Estimates, from a fitted model

Columns: ML-estimated bulk modulus B [GPa]; ML-estimated formation enthalpy [eV/atom]; ML-estimated Debye temperature [kelvin]; ML-estimated thermal conductivity [W/m·K]
Sc<sub>2</sub>Te<sub>5</sub>O<sub>13</sub> 47.3 -1.84 312 1.6
Ba(CoN)<sub>2</sub> 92 -0.46 355 9
PdCo2S4 115 -0.51 379 6.9
V<sub>2</sub>Si<sub>0.935</sub>O<sub>4.408</sub>F<sub>1.8</sub>H<sub>0.2</sub> 95 -2.90 533 4.0
YMnPbI<sub>3</sub>O<sub>8</sub> 56 -1.47 241 1.0
NdVAsO<sub>0.97</sub>F<sub>0.03</sub> 101 -2.12 314 4.3
HfTa2 147 -0.05 189 19
Ca3NiNb2O9 (P-3m1) 153 -2.98 537 2.2
cubic Fe<sub>2</sub>Pt<sub>2</sub>O<sub>7</sub> (Fd-3m) 230 -1.09 437 12
Nb<sub>3</sub>InNi<sub>4</sub>SbP 163 -0.46 304 5.7
SrZnC<sub>2</sub>O<sub>6</sub> 86 -2.11 438 2.3
GdMn<sub>4</sub>Cu<sub>3</sub>O<sub>12</sub> 208 -1.84 559 4.3
KF3 (C2/m) 18.5 -1.51 227 1.4
Mn<sub>3.04</sub>Si<sub>0.96</sub> 165 -0.26 495 14
CN2 86 0.44 751 76
NaCuMg<sub>2</sub>F<sub>7</sub> 70 -3.18 495 2.9